Q: What does ML-r²SCAN+rVV10 give for Cl₂IY in C2/m, #12?
A: The hole mass is 1.8 m₀.

Task: estimate the ML-r²SCAN+rVV10 result for GaHfI₆In in P312, #149.
Answer: hole mass 0.6 m₀

Q: What does ML-r²SCAN+rVV10 give for GeSb₂Sr in I-42d, #122?
A: The hole mass is 0.23 m₀.

Task: estimate the ML-r²SCAN+rVV10, without spin-orbit coupling, averaged at 300 K, over all directions result for Be₂CdTe₅Zn₂ in Cc, #9.
Answer: direction-averaged hole mass 0.5 m₀

Q: What does ML-DFT (r2SCAN) give for AgO₂Tb in P6₃/mmc, #194?
A: The hole mass is 2.2 m₀.

Q: What does ML-DFT (r2SCAN) give for BaInP₃Th in Cmcm, #63?
A: The hole mass is 0.8 m₀.

Task: estimate the ML-r²SCAN+rVV10 result for BrCl₃Y₄ in P3m1, #156.
Answer: hole mass 2.4 m₀

Task: estimate the ML-r²SCAN+rVV10 result for BiGe₁₁H₉O₂ in P-1, #2.
Answer: hole mass 0.9 m₀

Task: estimate the ML-DFT (r2SCAN) result for O₆PdPuRu in Pnma, #62.
Answer: hole mass 2.9 m₀

Task: estimate the ML-r²SCAN+U result for Rb2LiInN4 in C2/m.
Answer: hole mass 2.1 m₀

Task: estimate the ML-HSE06 with spin-orbit coupling where it matters, averaged at 300 K, over all directions result for MgCdZn2Hg4Te8 in P1.
Answer: average effective mass of holes with the HSE06 hybrid functional 0.5 m₀

Task: estimate the ML-DFT (r2SCAN) result for AgF₆GaPd in P4₂nm, #102.
Answer: hole mass 11 m₀

Q: What does ML-DFT (r2SCAN) give for AgGaMnSe₃ in Cm, #8?
A: The hole mass is 0.9 m₀.

Q: What does ML-HSE06 with spin-orbit coupling where it matters, averaged at 300 K, over all directions give for Na2Cu2NpSe4 in C2/m (carriers: holes)?
A: The average effective mass of holes with the HSE06 hybrid functional is 0.9 m₀.

Q: What does ML-r²SCAN+U give for AsCrO₅ in Pnma, #62?
A: The hole mass is 8 m₀.

Task: estimate the ML-DFT (r2SCAN) result for BaLaLiO₆W in R3, #146.
Answer: hole mass 4 m₀

Task: estimate the ML-DFT (r2SCAN) result for O₃Pm₂ in C2/m, #12.
Answer: hole mass 3 m₀

Q: What does ML-DFT (r2SCAN) give for AlGaNiS₄ in P4₁22, #91?
A: The hole mass is 1.7 m₀.

Q: What does ML-DFT (r2SCAN) give for HgS₂Zn in Pna2₁, #33?
A: The hole mass is 1.0 m₀.

Task: estimate the ML-DFT (r2SCAN) result for F₄SnSr in Pnnm, #58.
Answer: hole mass 2.9 m₀

Task: estimate the ML-DFT (r2SCAN) result for BaY2NiO5 in P21.
Answer: hole mass 6 m₀

Q: What does ML-DFT (r2SCAN) give for F₄LiMn in Pca2₁, #29?
A: The hole mass is 9 m₀.

Task: estimate the ML-r²SCAN+U result for CsCa3FeO6 in R-3c.
Answer: hole mass 4 m₀

Task: estimate the ML-r²SCAN+rVV10 result for Cl₆Rb₂Zr in Fm-3m, #225.
Answer: hole mass 2.0 m₀